All results below come from a machine-learned surrogate that estimates what the named method would give; none is a calculation or measurement. Some random noise has been added.

With exchange and correlation described by ML-estimated DFT-r2SCAN, the interface segregation energy (referenced to the dopant inside the semiconductor, negative if the best interface site attracts it) for a single S interstitial at the SiGe(100) face beneath a layer of ReSi (remark: an idealized interface) is -3.5 eV.
Density functional theory with ML-estimated DFT-HSE06 puts the sequential binding energy (energy with which the preformed neutral cluster holds one further neutral interstitial) for one Nb atom in an interstitial position attached to a dopant-vacancy complex of composition Zn2V in germanium (Ge) at 2.45 eV.
At the ML-estimated DFT-HSE06 level, the complex binding energy (positive = bound) for neutral pair from neutral constituents for the Sn(B)–Al(i) complex in boron nitride (F-43m) is about 0.1 eV.
Note on the Y5Si3/Ge(100) interface with one Li atom in an interstitial position (remark: an idealized interface): segregation energy (minimum dopant energy over interface sites minus its energy within the semiconductor) with ML-estimated DFT-r2SCAN is -0.8 eV.
Note that the ML-estimated DFT-HSE06 association energy (neutral defects, positive means attraction) for a B atom occupying a Zn lattice site adjacent to an interstitial Na atom in cubic ZnSe is 0.6 eV.
With the ML-estimated DFT-r2SCAN functional, the interfacial work of separation (both surfaces relaxed, impurity retained by the one that binds it more strongly) for the interface between Sb(0001) and CoSi2(111) containing 0.57 ML of S (remark: not checked against measurements) works out to 0.18 J/m^2.
The short answer is that the ML-estimated DFT-HSE06 neutral-state binding energy for a pair of adjacent defects in 1L WSe2 comprising La on the W sublattice and a single Au adatom is 1.2 eV.
What does ML-estimated DFT-r2SCAN give for the segregation energy (dopant energy at the best interface site minus that inside the semiconductor) of substitutional Mg at the interface between Pt2Si and Si(111) (remark: an idealized interface)? about -1.5 eV.
The ML-estimated DFT-r2SCAN prediction for the segregation energy (dopant energy at the best interface site minus that inside the semiconductor) of N on a host lattice site located at the Si(100)/Zr5Ge3 (Mn5Si3 type) boundary (remark: an idealized interface) is -3.5 eV.
In this work, the interfacial segregation energy for the Cr_i defect at the interface that Ge(100) forms with RhGe (MnP type) (remark: an idealized interface) at the ML-estimated DFT-r2SCAN level is -2.6 eV.
Density functional theory with ML-estimated DFT-r2SCAN puts the segregation energy (energy change on moving the dopant from inside the semiconductor to its most stable interface site) for B on a host lattice site at an interface site in the Ca/Si(111) stack (remark: an idealized interface) at -0.32 eV.
As for Ta(110) on ZrO2-terminated BaZrO3(001) with 7.1e14 atoms/cm² of S trapped beneath the film (remark: not checked against measurements), the relaxed work of separation (impurity left on the energetically preferred surface) with ML-estimated DFT-r2SCAN comes out at about 0.1 J/m^2.
